Crystal  Space group  System  Theory  ΔE_f [eV]
Y3Ni4B4C3  I4/mmm  neutral C vacancy defect (VC), carbon chemical potential at its upper limit  ML-DFT (r2SCAN)  0.88
AgTiO2 (silver titanium oxide)  P63/mmc  neutral Ag vacancy defect (VAg), silver chemical potential at its upper limit  ML-r²SCAN+U  0.19
Sr2NiCu3Ge4 (strontium nickel copper germanide)  P-4m2  neutral Ni vacancy defect (VNi), nickel chemical potential at its upper limit  ML-DFT (r2SCAN)  0.84
Hf2GeN4  Pbam  neutral N vacancy, N-rich  ML-DFT (r2SCAN)  1.80
Na2CuInF7 (sodium copper indium fluoride)  C2/c  neutral Cu vacancy defect (VCu), copper chemical potential at its upper limit  ML-DFT (r2SCAN)  3.65
ScZr3N5 (scandium zirconium nitride)  Cmcm  neutral N vacancy defect (VN), nitrogen chemical potential at its upper limit  ML-DFT (r2SCAN)  1.97
BaCoV2O7 (barium cobalt vanadium oxide)  P-1  neutral vanadium vacancy defect (Va_V), vanadium chemical potential at its upper limit  ML-r²SCAN+U  10.61
Gd6WO12 (gadolinium tungsten oxide)  R-3  neutral O vacancy defect (VO), oxygen chemical potential at its upper limit  ML-DFT (r2SCAN)  6.06
Sc3Cu2Ga intermetallic  P4/mmm  neutral Cu vacancy defect (VCu), copper chemical potential at its upper limit  ML-DFT (r2SCAN)  1.05
YMnSi2 (yttrium manganese silicide)  Pnma  neutral Si vacancy defect (VSi), silicon chemical potential at its upper limit  ML-DFT (r2SCAN)  1.60
MoPd3  P-6m2  neutral Mo vacancy, Mo-rich  ML-DFT (r2SCAN)  1.28
Ba3SnO5 (barium tin oxide)  P21  neutral O vacancy defect (VO), oxygen chemical potential at its upper limit  ML-r²SCAN+rVV10  3.31
Sc8PdAu2  C2/m  neutral Sc vacancy, Sc-rich  ML-DFT (r2SCAN)  1.59
Cs2RbCuWTeS4  P21/m  neutral Rb vacancy defect (VRb), rubidium chemical potential at its upper limit  ML-r²SCAN+rVV10  3.37
ScAl(BO3)2  R-3  neutral O vacancy defect (VO), oxygen chemical potential at its upper limit  ML-hybrid DFT (HSE06)  6.81
CaWN2 (calcium tungsten nitride)  P21/m  neutral N vacancy defect (VN), nitrogen chemical potential at its upper limit  ML-DFT (r2SCAN)  2.57
La2Bi2O7 (lanthanum bismuth oxide)  P21  neutral O vacancy defect (VO), oxygen chemical potential at its upper limit  ML-DFT (r2SCAN)  1.15
Sr4NiO6  R-3c  neutral Sr vacancy, Sr-rich  ML-r²SCAN+U  8.51
GaTi4SbO12  P21212  neutral Ti vacancy defect (VTi), titanium chemical potential at its upper limit  ML-DFT (r2SCAN)  14.14
CePd3As4 (cerium palladium arsenide)  Pm-3n  neutral Pd vacancy defect (VPd), palladium chemical potential at its upper limit  ML-DFT (r2SCAN)  1.07
Ca5(PO4)3  Fmmm  neutral O vacancy defect (VO), oxygen chemical potential at its upper limit  ML-DFT (r2SCAN)  4.34
lutetium sesquiselenide (Lu2Se3)  R-3m  neutral Lu vacancy defect (VLu), lutetium chemical potential at its upper limit  ML-r²SCAN+rVV10  8.10
KNa2Tl5Co4W4O20  P1  neutral O vacancy defect (VO), oxygen chemical potential at its upper limit  ML-r²SCAN+U  4.24
CaCuV2O7  P21/c  neutral O vacancy, O-rich  ML-r²SCAN+U  2.99